Q: What does ML-r2SCAN+rVV10 give for intermetallic Ca6Zn10Sn3Bi5 [I4/mmm]?
A: The bulk modulus K is 48.4 GPa.

Task: estimate the ML model of the study of adsorption in HSE06 (starting from r2SCAN's structures) result for the (0001) surface of HgMnWO6 [P312].
Answer: H adsorption energy (HSE06) -1.00 eV

Q: What does ML-DFT (r2SCAN) give for intermetallic Hf3RhPd2Ga3 [P-6]?
A: The intraband plasma frequency is 2.80 eV.

Q: What does ML-r2SCAN+rVV10 give for a (212)-oriented surface of K6Na3CaGa2P5 [P1]?
A: The ionization potential is 2.07 eV.

Q: What does ML-r2SCAN+rVV10 give for BaFeSi (barium iron silicide) [Cmcm]?
A: The elastic shear modulus is 17.1 GPa.

Task: estimate the ML-r2SCAN+rVV10 with HSE06 band edges result for antisite Cs on the Zn sublattice in rhombohedral Cs₄ZnAs₂ [R-3m, #166] (at the defect's most favorable μ limit) (remark: further charges may be stable).
Answer: energy of defect formation with the Fermi level at the gap centre 0.82 eV

Q: What does ML-HSE06 + SOC give for the InGaAs (In content 56.25%)–In0.3125Al0.6875As0.875Sb0.125 heterointerface on In0.375Al0.625As(001) (remark: this method failed a lab check)?
A: The valence-band offset (In0.5625Ga0.4375As minus In0.3125Al0.6875As0.875Sb0.125) is 0.19 eV.

Task: estimate the ML-r2SCAN+rVV10 result for amorphous Sn32Zn31Fe20S17 oxide (remark: a learned potential made the glass).
Answer: tensile modulus 91 GPa